Predictions of a model fitted to DFT for known or invented materials (not calculations):

TiPt6Al5 in Immm | ML-r2SCAN | interband ε2 (0.5 eV): 72
CaMnOSe in Cmc2_1, no. 36 | ML-r2SCAN and HSE06 | elastic constant (C66): 27.7 GPa